Estimates for ideal, clean interfaces

| Compound | Functional | Remark | Result |
|---|---|---|---|
| Im-3m Li(111)/Cmcm TiSi$_2$(001) | ML-r2SCAN+rVV10 | - | work of separation per unit area 1.78 J/m² |
| Pm-3m ScPd$_3$(110)/P31c Si$_3$N$_4$(10-10) | ML-r2SCAN+rVV10 | this method failed a lab check: work of separation | work of separation per unit area 3.12 J/m² |
| P-3m1 Ag$_2$F(01-11)/F-43m ErNiSb(110) | ML-r2SCAN+rVV10 | this method failed a lab check: work of separation | work of separation per unit area 2.21 J/m² |
| Pm-3m TaIr$_3$(110)/Fm-3m ZrN(100) | ML-r2SCAN+rVV10 | - | work of separation per unit area 3.48 J/m² |
| Ni(111)/zircon-structured YPO$_4$(100) | ML-r2SCAN+rVV10 | this method failed a lab check: a work of adhesion's change between two substrates | interface separation energy 0.9 J/m² |
| Pm-3m ThRh$_3$(110)/I-42d CdGeAs$_2$(101) | ML-r2SCAN+rVV10 | this method failed a lab check: work of separation | work of separation per unit area 3.19 J/m² |
| P6$_3$/mmc Ti$_2$InN(10-10)/Fm-3m LaSb(100) | ML-r2SCAN+rVV10 | - | work of separation per unit area 1.08 J/m² |
| F-43m AlAs(100)/F-43m InP(100) | ML-r2SCAN+rVV10 | - | work of separation per unit area 2.28 J/m² |
| Pnma PdSi(101)/Pmmn Cu$_3$Ge(001) | ML-r2SCAN+rVV10 | - | work of separation per unit area 2.56 J/m² |
| P6$_3$/mmc Ru(10-10)/Pm-3m ScPd$_3$(100) | ML-r2SCAN+rVV10 | - | work of separation per unit area 4.44 J/m² |
| Fd-3m LaNi$_2$(100)/P-3m1 La$_2$O$_2$S(0001) | ML-r2SCAN+rVV10 | this method failed a lab check: work of separation | work of separation per unit area 1.3 J/m² |
| R-3c LaAlO$_3$(01-12)/F-43m GaP(100) | ML-r2SCAN+rVV10 | - | work of separation per unit area 1.78 J/m² |